These calculated values have been blurred a little, so none is exact

Formula  Symmetry  System  Theory  Remark  Result
lithium tantalate  R3c  He hopping between interstitial positions, rhombohedral, neutral charge state  approximate HSE06  -  ΔE_m for 3D migration 1.39 eV
tungsten diselenide  P63/mmc  Ca hopping between interstitial positions, bulk 2H, 2+ charge state  approximate HSE06  r2SCAN's barrier changed by -0.26 eV from the smaller supercell to the larger, so it may not be converged in the cell's size  migration barrier in the (0 0 1) plane 1.44 eV
Si3N4  P63/m  Al migration by the interstitial mechanism, β-phase, charge +1  approximate r2SCAN  -  migration barrier along [0 0 1] 0.41 eV
zirconia  P21/c  diffusion of O-site N via O vacancies, monoclinic, 1- charge state  approximate HSE06  -  migration barrier along [0 1 0] 3.08 eV